Surrogate-model predictions.

formula & space group & case & method & remark & result \\
\hline
Fm-3m CaTe(100) on Fm-3m Li2O(111) & - & - & ML-r2SCAN+rVV10 & this method failed a lab check & work of separation per unit area 0.3 J/m2 \\
Ac1 Ag1 O2 & R$\bar{3}$m & migration of the Ag vacancy, ion charge: 2, path: the easiest & ML-r2SCAN on a learned potential's paths & - & migration energy barrier 1.1 eV \\
titanium niobium boron oxide glass (Nb/(Ti+Nb+B) = 0.3, B/(Ti+Nb+B) = 0.26) & - & - & ML-r2SCAN with HSE06's shift & a learned potential made the glass; this method failed a lab check & estimated E$_{Tauc}$ 4.1 eV \\
ZrS2 & R-3m & interstitial H & ML-r2SCAN+rVV10 with HSE06 band edges & further charges may be stable & transition level ε(0/+) measured from the VBM 1.6 eV \\
RbLiMoO4 & P63 & - & ML-r²SCAN & - & ε$_{inf}$ 2.6 \\
Cu2CdSiTe2S2 & Fmm2 & P on Si's site & ML-r2SCAN with HSE06 band edges & further charges may be stable & transition level ε(0/+) measured from the VBM 0.8 eV \\
Ga2 O5 Sn2 & C2 & - & ML-r²SCAN & - & m$_h$ 1.5 mₑ \\
La2 Pa1 Rb2 S6 & C2/m & neutral Pa vacancy, protactinium chemical potential at its upper limit & ML-r2SCAN+rVV10 & - & ΔE$_f$ 4.4 eV \\